Surrogate-model predictions

| Compound | Space group | System | Theory | Result |
|---|---|---|---|---|
| TaC | Fm-3m | vacancy-mediated magnesium diffusion, rock-salt, on C's site, paired with a vacancy of C | estimated r2SCAN | migration barrier 5.62 eV |
| 3C-SiC | - | O(Si) diffusing via V(Si) in the -1 charge state | ML-predicted HSE06 | hopping barrier for long-range diffusion 6.28 eV |